Crystal & Space group & System & Method & Remark & Result \\
\hline
rhombohedral Ag4BiP10 (silver bismuth phosphide) & R3m & - & ML-r2SCAN & - & estimated E_gap 0.00 eV \\
orthorhombic Na4Zn3S5 (sodium zinc sulfide) & Pnma & Fe_Zn defect & ML-HSE06 & further charges may be stable & E(+/0) - E_VBM 0.93 eV \\
a-Mo88Ta12 & - & - & ML-r2SCAN & a learned potential made the glass; the modulus is about 15% above a fully relaxed glass's & Young modulus 165 GPa \\
1L SnSe contacted by TiSe2 & - & - & ML-r²SCAN+rVV10 & - & unrelaxed separation energy per unit area 0.38 J/m^2 \\
arcanite (K2SO4) & - & - & ML-r2SCAN & - & low-frequency dielectric constant 6.6 \\
non-crystalline 28.2La2O3·35.9TiO2·35.9ZrO2 & - & - & ML-r²SCAN+rVV10 & a learned potential made the glass & energy of formation -3.66 eV per atom \\
Pm-3m NdHg(110) on Pnma CaSc2O4(001) & - & - & ML-r²SCAN+rVV10 & this method failed a lab check & interfacial work of separation 1.39 J/m^2 \\
monoclinic Mg6CaSn5 intermetallic & C2/m & - & ML-r2SCAN & - & bulk modulus K 44.9 GPa \\
monoclinic MgCd2Se3 (magnesium cadmium selenide) & Cc & V_Cd defect & ML-r²SCAN+rVV10 with HSE06 band edges & further charges may be stable & E(0/-) - E_VBM 0.94 eV \\
monoclinic CrMn4Ga intermetallic & C2/m & - & ML-r2SCAN & - & plasma energy 3.10 eV \\
monoclinic Pb1 Se3 Si1 & C2 & - & ML-r²SCANh & - & electronic contribution to the dielectric constant 7.45 \\
amorphous Ti57B18Ta25 & - & - & ML-r2SCAN & a learned potential made the glass & material density 7.99 g/cm^3 \\
rhombohedral Mg2Zn3Ge (magnesium zinc germanide) & R-3m & - & ML-r2SCAN & - & estimated E_gap 0.00 eV \\
monoclinic PdPtAl2 intermetallic & P21 & - & ML-r2SCAN & - & bulk modulus K 183 GPa \\
MnTiSc4O12 & C2 & - & ML-r²SCAN+U & - & estimated E_gap 0.59 eV \\
rhombohedral BaTa2O6 (barium tantalum oxide) & R32 & (01-15) facet & ML-r2SCAN & - & ionisation energy 6.51 eV \\
monoclinic P1 S3 V1 & Pc & neutral v_S defect, S-rich & ML-r2SCAN & - & formation energy E_f 1.63 eV \\
monoclinic PbIn2I8 (lead indium iodide) & C2/m & - & ML-r²SCAN+rVV10 and HSE06 & - & low-frequency dielectric constant 8.8 \\
rhombohedral TlSnAs2 (thallium tin arsenide) & R-3m & - & ML-r2SCAN & - & bulk modulus K 62 GPa \\
trigonal Sb2 Se5 Si1 & P-3m1 & - & ML-PBEsol & - & ρ(300 K) 90 micro-ohm cm \\
trigonal GeO2(10-10) with a tetragonal Ba4As2O(001) overlayer, fit 2 & - & - & ML-r²SCAN+rVV10 with HSE06 band edges & - & valence band offset ΔEv (positive if lower in GeO2) 4.33 eV \\
monoclinic LuS2 (lutetium sulfide) & C2/m & - & ML-r2SCAN & without LO-TO splitting & highest-frequency Γ mode without LO–TO splitting 481 1/cm \\
Mn8CoSi4Rh3 & I-4m2 & - & ML-r2SCAN & - & plasma energy 2.41 eV \\
La3SbS6 & Cmc21 & - & ML-r2SCAN & - & effective mass of electrons 1.44 m_0 \\